Estimated by a model fitted to DFT

According to surrogate r2SCAN+rVV10, P6_3/mmc Sr(10-10) on a R-3m RbSmS2(10-14) substrate (remark: this method failed a lab check: work of separation) has a work of separation per unit area of 0.95 J/m2.

At the surrogate r2SCAN+rVV10 level, Fm-3m TbTe(100) on P63/mmc V2GaC(0001) shows a work of separation per unit area of 2.34 J/m2.

According to surrogate r2SCAN+rVV10, P-6m2 WC(10-10) on I-42m Cu2CdGeTe4(001) (remark: this method failed a lab check: work of separation) has a work of separation per unit area of 1.11 J/m2.

At the surrogate r2SCAN+rVV10 level, I4/mmm In(101) on a Pm-3m TiRu(110) substrate shows a work of separation per unit area of 2.82 J/m2.

At the surrogate r2SCAN+rVV10 level, Hf(0001) on TaN-ended Ta2N(11−21) (ε-Fe2N structure) (remark: this method has passed no lab check, and failed one on pairs that react) shows an interface separation energy of 4.55 J/m2.

According to surrogate r2SCAN+rVV10, Pm-3m Ni3Si(100) on a P2/c ScTaO4(010) substrate (remark: this method failed a lab check: work of separation) has a work of separation per unit area of 1.63 J/m2.

According to surrogate r2SCAN+rVV10, P-3m1 CaMg2Bi2(0001) on an I-42d AgAlSe2(110) substrate has a work of separation per unit area of 0.72 J/m2.

At the surrogate r2SCAN+rVV10 level, Cmcm YGe(001) on a P-6m2 TaN(11-20) substrate shows a work of separation per unit area of 2.67 J/m2.